# ML estimates (not first-principles results)

With ML-r²SCAN+rVV10, we obtain for LiGaO2(010) (β-NaFeO2 type) covered by Au(001) (remark: this method failed a lab check) a work of interfacial separation per unit area of 1.0 J/m2.
Calculations on amorphous Mg70Si21Lu9 oxide with ML-r²SCAN (remark: a learned potential made the glass) yield a predicted bandgap with tail states of 3.9 eV.
Calculations on zirconium strontium silicon oxide glass (Zr0.53Sr0.41Si0.06O1.59) with ML-r²SCAN+rVV10 (remark: a learned potential made the glass) yield a formation energy per atom of -3.5 eV atom⁻¹.
With ML-r²SCAN+rVV10, we obtain for silicon yttrium germanium oxide glass (Si0.61Y0.22Ge0.17O1.89) (remark: a learned potential made the glass) a formation energy per atom of -2.9 eV atom⁻¹.
With ML-r²SCAN, we obtain for Pr4S12Si3 (R3c) a B_0 of 58 GPa.
Calculations on P4/mmm CoPt(001) on C2221 Y3TaO7(010) with ML-r²SCAN+rVV10 with HSE06 band edges (remark: this method failed a lab check) yield an electron barrier height of 1.9 eV.
With ML-r²SCAN, we obtain for a (110)-oriented surface of La4OTe3 (Cmmm) a γ_surf of 0.7 J/m2.
With ML-PBEsol, we obtain for the (001) surface of ZrZn2Sb (P4/mmm) a γ_surf of 0.8 J/m2.